Machine-learning estimates, not calculations

{"formula": "Au(001) on O-ended PdCoO2(0001) (delafossite structure)", "xc": "ML-estimated r2SCAN+rVV10", "remark": "this method has passed no lab check, and failed one on pairs that react", "work of interfacial separation per unit area [J m⁻²]": 1.95}